Approximate values: calculated results with some random noise added.

As for V_Al-mediated Mg_Al diffusion in AlN (aluminium nitride) (q = -4) (remark: The guest and the vacancy have formal charges of one sign, so they may repel, and be kept together only by the definition), the E_m in the (0 0 1) plane with approximate r²SCAN comes out at 2.0 eV.
Next is sulfur interstitial migration in SiC (carborundum) (F-43m, 3C, q = +2), where approximate r²SCAN puts the 3D migration barrier at about 2.38 eV.
When Zn migration by the interstitial mechanism in GeO2 (P42/mnm, rutile, charge +2) is treated with approximate r²SCAN, the migration barrier along [0 0 1] is about 0.66 eV.
Within the approximate HSE06 approximation, the 3D migration barrier for titanium interstitial migration in MgO (magnesium monoxide) (q = +2, unpaired electrons: 2) (remark: In r2SCAN a form with the displaced host atom further from the guest, or the host further rearranged, lies up to 0.2 eV below the lowest compact form) takes the value 0.66 eV.
Result for gallium interstitial migration in ordered Si0.5Ge0.5 (F-43m, ordered zinc-blende, q = +1), approximate HSE06 level, 3D migration barrier: 1.68 eV.
Based on approximate HSE06, the migration barrier along [0 0 1] for aluminum interstitial migration in Si3N4 (trisilicon tetranitride) (P63/m, β-phase, q = +1) is estimated at 0.5 eV.
This section concerns iron interstitial migration in SnO (tin(II) oxide) (P4/nmm, tetragonal, q = +1, unpaired electrons: 3), whose E_m in the (0 0 1) plane in approximate r²SCAN is about 0.61 eV.
The value we adopt for the approximate HSE06 E_m in the (0 0 1) plane of V_O-mediated Cl_O diffusion in La2O3 (lanthanum sesquioxide) (P-3m1, hexagonal, q = +1) (remark: If the spin changes on the way, to 2 unpaired electrons, the barrier in r2SCAN could be as low as 2.40 eV; If the spin changes on the way, to 2 unpaired electrons, the barrier in HSE06 could be as low as 2.57 eV) is about 2.14 eV.
Within the approximate HSE06 approximation, the migration barrier along [1 -1 1] for Cl migration by the interstitial mechanism in Y3Al5O12 (Ia-3d, garnet, charge -1) (remark: In r2SCAN a form with the displaced host atom further from the guest, or the host further rearranged, lies up to 0.7 eV below the lowest compact form) takes the value 1.14 eV.
The entry for Mn migration by the vacancy mechanism in Pt (Fm-3m, fcc, on Pt's site, paired with a vacancy of Pt) (remark: In r2SCAN the guest polarises the host, so that the supercell has 16 Bohr magnetons at the lowest form, and 8 at the saddle) records the approximate r²SCAN 3D migration barrier as 1.13 eV.
Here the 3D migration barrier for V_N-mediated P_N diffusion in GaN (gallium mononitride) (q = +1) is given by approximate r²SCAN as 4.30 eV.
Here the migration barrier along [0 0 1] for platinum interstitial migration in HfSiO4 (hafnium(IV) silicate) (I41/amd, zircon-type, q = 0) is given by approximate r²SCAN as about 0.80 eV.
The predicted 3D migration barrier for nitrogen interstitial migration in ZnSe (zinc monoselenide) (q = +1, unpaired electrons: 2) (remark: If the spin changes on the way, to 0 unpaired electrons, the barrier in r2SCAN could be as low as 0.99 eV; If the spin changes on the way, to 0 unpaired electrons, the barrier in HSE06 could be as low as 1.06 eV; In r2SCAN, in the smaller cell, this record's own spin lies at only 0.99 eV at the highest saddle of the path with 0 unpaired electrons), using approximate r²SCAN, is about 1.49 eV.
If approximate r²SCAN is used for molybdenum interstitial migration in GaAs (gallium monoarsenide) (q = +2, unpaired electrons: 2) (remark: If the spin changes on the way, to 4 unpaired electrons, the barrier in r2SCAN could be as low as 1.17 eV; If the spin changes on the way, to 4 unpaired electrons, the barrier in HSE06 could be as low as 1.20 eV), the resulting 3D migration barrier is 1.70 eV.
Within approximate HSE06, the 3D migration barrier for V_As-mediated N_As diffusion in GaAs (gallium monoarsenide) (q = +1) comes to about 2.87 eV.
What does approximate HSE06 give for the E_m in the (0 0 1) plane of boron interstitial migration in YOF (yttrium oxide fluoride) (R-3m, rhombohedral, q = +3) (remark: In r2SCAN a form with the displaced host atom further from the guest, or the host further rearranged, lies up to 0.2 eV below the lowest compact form; In r2SCAN the search met a form with two or more host atoms on other elements' sites, 1.2 eV under the path's top)? 0.47 eV.
If approximate HSE06 is used for ruthenium interstitial migration in AlN (aluminium nitride) (q = +2), the resulting E_m in the (0 0 1) plane is 3.8 eV.
